Estimates for ideal, clean interfaces

Within ML-r2SCAN+rVV10, R-3m SrSn2As2(0001) on Pnma GeSe(001) (remark: this method failed a lab check: work of separation) is found to have a work of separation of 0.38 J/m².
Within ML-r2SCAN+rVV10, orthorhombic PdSi(111) deposited on cubic CoSi<sub>2</sub>(111) is found to have a work of separation of 2.45 J/m².
I4/m Ba2CaWO6(101) on P63mc AlN(0001)A was studied in ML-r2SCAN+rVV10, where its work of separation equals 2.41 J/m².
trigonal Ag<sub>2</sub>F(10-10) deposited on tetragonal MoSi<sub>2</sub>(001) was studied in ML-r2SCAN+rVV10, where its work of separation equals 2.33 J/m².
Within ML-r2SCAN+rVV10, rock-salt MgO(100) deposited on trigonal CaCd<sub>2</sub>Sb<sub>2</sub>(10-11) is found to have a work of separation of 0.41 J/m².
rocksaline MgMoN<sub>2</sub>(0001) deposited on monoclinic HfZrO<sub>4</sub>(102) [ferroelectric hafnia (210)] was studied in ML-r2SCAN+rVV10, where its work of separation equals 2.01 J/m².
Within ML-r2SCAN+rVV10, Pm-3m TmIn3(100) on R3m Ga3PO7(11-20) (remark: this method failed a lab check: work of separation) is found to have a work of separation of 2.75 J/m².
Within ML-r2SCAN+rVV10, Immm V3B4(001) on Fd-3m LiZn(100) is found to have a work of separation of 3.55 J/m².
α-V<sub>3</sub>S(110) deposited on cubic CoSi(100) was studied in ML-r2SCAN+rVV10, where its work of separation equals 3.54 J/m².
tetragonal MnIr(112) deposited on orthorhombic Sb<sub>2</sub>S<sub>3</sub>(100) was studied in ML-r2SCAN+rVV10 (remark: this method failed a lab check: work of separation), where its work of separation equals 1.98 J/m².
Within ML-r2SCAN+rVV10, bcc Na(110) deposited on orthorhombic BaCeO<sub>3</sub>(001) (remark: this method failed a lab check: work of separation) is found to have a work of separation of 0.68 J/m².
hexagonal Ta<sub>2</sub>AlC(0001) deposited on bcc Na(110) was studied in ML-r2SCAN+rVV10, where its work of separation equals 1.68 J/m².
Within ML-r2SCAN+rVV10, monoclinic Co<sub>2</sub>Al<sub>9</sub>(001) deposited on AlB2-type ThNi<sub>2</sub>(10-10) is found to have a work of separation of 4.28 J/m².
Within ML-r2SCAN+rVV10, cubic Ti<sub>2</sub>C(100) deposited on tetragonal ZnSnAs<sub>2</sub>(100) (remark: this method failed a lab check: work of separation) is found to have a work of separation of 2.3 J/m².
Within ML-r2SCAN+rVV10, orthorhombic Cr<sub>3</sub>C<sub>2</sub>(100) deposited on WC-type MoP(0001) is found to have a work of separation of 5.35 J/m².
Pnnm NiSb2(110) on P6/mmm ThNi2(10-11) was studied in ML-r2SCAN+rVV10, where its work of separation equals 2.65 J/m².
cubic AuZn(110) deposited on hexagonal VB<sub>2</sub>(10-12) was studied in ML-r2SCAN+rVV10, where its work of separation equals 2.86 J/m².
P6/mmm LaZn5(0001) on F-43m InSb(111)A was studied in ML-r2SCAN+rVV10 (remark: this method failed a lab check: work of separation), where its work of separation equals 1.43 J/m².
Fm-3m Co2MnSi(211) on Im-3m Fe(100) was studied in ML-r2SCAN+rVV10, where its work of separation equals 4.18 J/m².
Fm-3m VN(100) on P-3m1 Ge2As2Te5(0001) was studied in ML-r2SCAN+rVV10 (remark: this method failed a lab check: work of separation), where its work of separation equals 0.72 J/m².
Within ML-r2SCAN+rVV10, rhombohedral RbLaSe<sub>2</sub>(10-14) deposited on orthorhombic Rb<sub>2</sub>P<sub>3</sub>(001) is found to have a work of separation of 0.27 J/m².
hexagonal Zn(10-10) deposited on cubic ZnS(110) was studied in ML-r2SCAN+rVV10 (remark: this method failed a lab check: work of separation), where its work of separation equals 0.48 J/m².
Within ML-r2SCAN+rVV10, cubic YZn(111) deposited on orthorhombic Co<sub>2</sub>Si(101) is found to have a work of separation of 3.58 J/m².
tetragonal NbP(001) deposited on fcc Al(110) was studied in ML-r2SCAN+rVV10, where its work of separation equals 3.48 J/m².
Within ML-r2SCAN+rVV10, trigonal HfTe<sub>2</sub>(0001) deposited on monoclinic Nb<sub>2</sub>Se<sub>3</sub>(10-1) is found to have a work of separation of 0.33 J/m².
Within ML-r2SCAN+rVV10, cubic LuMg(100) deposited on orthorhombic Ru<sub>4</sub>Si<sub>3</sub>(001) is found to have a work of separation of 3.64 J/m².
P63/mmc Ta2GaC(0001) on P63/mmc Ta2AlC(0001) was studied in ML-r2SCAN+rVV10, where its work of separation equals 6.8 J/m².
fcc Rh(100) deposited on cubic ZrRu(110) was studied in ML-r2SCAN+rVV10, where its work of separation equals 5.4 J/m².
B2 HoMg(110) deposited on tetragonal WSi<sub>2</sub>(001) was studied in ML-r2SCAN+rVV10, where its work of separation equals 3.4 J/m².
tetragonal TaMoN(001) deposited on tetragonal VNi<sub>3</sub>(001) was studied in ML-r2SCAN+rVV10, where its work of separation equals 3.15 J/m².
Within ML-r2SCAN+rVV10, cubic CoSi(100) deposited on tetragonal TiAl(110) is found to have a work of separation of 3.47 J/m².
Within ML-r2SCAN+rVV10, orthorhombic BaTiO<sub>3</sub>(100) deposited on trigonal Pr<sub>2</sub>O<sub>2</sub>Se(01-11) is found to have a work of separation of 1.52 J/m².